Predictions of a model fitted to DFT for real and hypothetical materials (not first-principles results)

ML-DFT (r2SCAN) run on Ba8Zn3B6Pt2O24 [P-1, #2], (1-10) facet, from the bulk band edges finished: ionisation energy = 4.69 eV
ML-hybrid DFT (HSE06) run on Bi2InS4Cl [C2/m, #12], (20-3) facet, from the bulk band edges finished: ionisation energy = 7.06 eV
ML-DFT (r2SCAN) run on LuBiO4 [P2/c, #13], (11-1) facet, from the bulk band edges finished: ionisation energy = 7.12 eV
ML-r²SCAN+rVV10 run on Sr6Sb3P [P21/c], (100) surface, from the bulk band edges finished: ionisation energy = 3.34 eV
ML-hybrid DFT (HSE06) run on GaMo4Te4S4 [F-43m], (100) surface, from the bulk band edges finished: ionisation energy = 5.46 eV
ML-hybrid DFT (HSE06) run on TcH8C4N5Cl4 [Ama2], (010) surface, from the bulk band edges finished: ionisation energy = 6.65 eV
ML-DFT (r2SCAN) run on CaSbF5 [Pbcm, #57], (011) facet, from the bulk band edges finished: ionisation energy = 7.23 eV
ML-hybrid DFT (HSE06) run on Sr3(PSe4)2 [R-3m, #166], (10-11) facet, from the bulk band edges finished: ionisation energy = 4.99 eV
ML-hybrid DFT (HSE06) run on Sr5PoSe4 [I4/m, #87], (210) facet, from the bulk band edges finished: ionisation energy = 4.69 eV
ML-DFT (r2SCAN) run on alpha-boron suboxide, (11-20) facet, from the bulk band edges finished: ionisation energy = 5.47 eV
ML-DFT (r2SCAN) run on Ba4Bi6O13 [Iba2], (010) surface, from the bulk band edges finished: ionisation energy = 4.69 eV
ML-hybrid DFT (HSE06) run on K2AgN [Cmcm, #63], (001) facet, from the bulk band edges finished: ionisation energy = 2.50 eV